Estimates, from a fitted model

For each compound: ML-estimated modulus of elasticity [GPa]; ML-estimated θ_D [kelvin]; ML-estimated volume per atom [Å³]; ML-estimated formation enthalpy per atom [eV/atom]; ML-estimated Hill shear modulus [GPa]
Ni0.9Cr0.1 = 236, 460, 11.01, -0.01, 90
Ti3FeC2N3 = 345, 720, 9.44, -1.07, 137
Cd0.97In0.03 = 54, 190, 21.8, -0.01, 19.5
Nb4Cr3Au2C5 = 281, 430, 12.11, -0.39, 111
Nb0.35Al2.65 = 167, 520, 16.44, -0.24, 67
YPd = 85, 240, 21.6, -0.86, 30.9
Ag2S0.91Se0.09 = 27.8, 150, 19.34, -0.12, 10.4
Si2GeC = 238, 670, 14.64, -0.03, 103
Ta0.5V0.5C = 495, 690, 10.14, -0.65, 214
CoCr = 277, 530, 11.43, 0.03, 107
Nb4Bi2O13 = 138, 370, 13.28, -2.42, 55
CaFe3C = 166, 400, 13.06, -0.09, 65
Te0.9Se0.1O3 = 203, 500, 11.73, -0.99, 90
AlMnRh2 = 216, 360, 13.73, -0.72, 84
Ba0.92Ni4Sb4.81Sn7.19 = 110, 260, 22.9, -0.33, 42.7
Mg0.95Cd0.05 = 49.0, 370, 23.1, -0.01, 18.8
Ba2YVS6 = 61, 260, 24.5, -1.90, 23.8
Ti0.38Ta0.5247Cr0.0053V0.09C = 506, 660, 10.68, -0.81, 213
In2Ni2Rh = 145, 280, 15.58, -0.32, 53
Ti2SiSn = 164, 420, 17.47, -0.60, 64
Ho3AsO7 = 186, 430, 12.87, -3.27, 72
La2Yb2Lu2Ti6O21 = 244, 500, 11.87, -3.63, 92
P6_3/mmc Nb1.5Co1.5 = 232, 390, 14.09, -0.18, 81
Dy2Yb2Lu2Si6O21 = 191, 480, 12.65, -3.53, 68
Ti3.0928Hf0.0312Al0.804Si0.072 = 145, 460, 16.89, -0.26, 56
LuGaPt3 = 183, 240, 16.64, -0.97, 66
Im-3m Fe0.88Cu0.12 = 172, 410, 12.16, 0.04, 65
Yb3Si2 = 85, 230, 23.9, -0.72, 34.2
Dy3Nb0.8Ta0.2O7 = 199, 430, 13.27, -3.65, 80
P-62m LiDySn = 98, 290, 23.1, -0.71, 43.1
La3Ho6Ta3Fe2O23 = 172, 390, 12.94, -3.44, 68
Ti4HfC4P = 385, 670, 11.66, -1.08, 159